# Neural-network predictions for known or invented materials (not simulated directly)

LiF(100) grown on AgIn$_{5}$Se$_{8}$(001), fit 2
functional: ML-r2SCAN+rVV10 with HSE06 band edges
valence offset (film less substrate): -3.65 eV

Cmcm Sr3Sn2O7(100) on I-42d CuInS2(101)
functional: ML-r2SCAN+rVV10 with HSE06 band edges
valence offset (film less substrate): -1.54 eV

Pnma Ca2Si(001) on Aea2 Si2CN4(100)
functional: ML-r2SCAN+rVV10 with HSE06 band edges
valence offset (film less substrate): 3.16 eV

Sr$_{3}$GeO(100) grown on cubic CdSe(110)
functional: ML-r2SCAN+rVV10 with HSE06 band edges
valence offset (film less substrate): 1.60 eV

P-3m1 CaMg2As2(0001) on Fd-3m C(100)
functional: ML-r2SCAN+rVV10 with HSE06 band edges
valence offset (film less substrate): 0.26 eV

Ar(100) grown on AgIn$_{5}$Se$_{8}$(001)
functional: ML-r2SCAN+rVV10 with HSE06 band edges
valence offset (film less substrate): -5.04 eV

CaS(100) grown on LaN(100), fit 2
functional: ML-r2SCAN+rVV10 with HSE06 band edges
valence offset (film less substrate): -1.49 eV

ZnSe(110) grown on cubic ZrO$_{2}$(111), fit 2
functional: ML-r2SCAN+rVV10 with HSE06 band edges
valence offset (film less substrate): 2.26 eV